ML estimates for known or invented materials (not calculations)

When Pmmn RuB2(001) on P4/nmm ThOS(001) is calculated with ML-r²SCAN+rVV10 with HSE06 band edges (remark: this method failed a lab check), the Schottky barrier height for electrons is -0.20 eV.
When GaAs(110) with a V<sub>5</sub>Si<sub>3</sub> overlayer is calculated with ML-r²SCAN, the interfacial energy per unit area (γ<sub>int</sub>) is 1.57 J/m².
When hexagonal Na<sub>3</sub>P(0001) grown on orthorhombic SrIn<sub>2</sub>O<sub>4</sub>(001) is calculated with ML-r²SCAN+rVV10 (remark: this method failed a lab check), the work of separation (WoS) is 0.99 J/m².
We ran an ML model of a learned potential on amorphous Te<sub>0.64</sub>Ge<sub>0.25</sub>Se<sub>0.11</sub> and found that its mass per unit volume is 5.15 g/cm^3.
We ran ML-r²SCAN+rVV10 with HSE06 band edges on a vacant S site in trigonal WMo<sub>2</sub>Se<sub>2</sub>S<sub>4</sub> (P3m1, No. 156) (in the growth limit that most favours this defect) (remark: further charges may be stable) and found that its defect formation energy at mid-gap is 1.96 eV.
When Sr2NiO3F (I4mm) is calculated with ML-r²SCAN+U, the formation energy from the elements is -2.60 eV atom⁻¹.
We ran ML-HSE06 on trigonal CsNaZrCl<sub>6</sub> (P-31c, No. 163) and found that its predicted energy gap is 5.28 eV.
When the (Ag_Cd + Cd_Ag) defect complex in wurtz-stannite Ag<sub>2</sub>CdSiS<sub>4</sub> (charge: 0) is calculated with ML-r²SCAN, the formation energy of a close antisite pair is 0.23 eV.
We ran ML-r²SCAN on tetragonal SrHf<sub>4</sub>N<sub>5</sub> (I4/m, No. 87) and found that its predicted energy gap is 0.00 eV.
When Rh(001) on top of CaMoO<sub>4</sub>(112) (scheelite type) is calculated with ML-r²SCAN+rVV10 (remark: this method failed a lab check), the interfacial cleavage energy is 1.05 J/m².
When rhombohedral ScNbFe<sub>3</sub>Al (R3m, No. 160) is calculated with ML-r²SCAN, the formation energy from the elements is -0.23 eV atom⁻¹.
We ran ML-r²SCAN+rVV10 on orthorhombic Cu<sub>3</sub>Sn(100) grown on hexagonal LaZn<sub>5</sub>(10-10) (remark: this method failed a lab check) and found that its work of separation (WoS) is 2.35 J/m².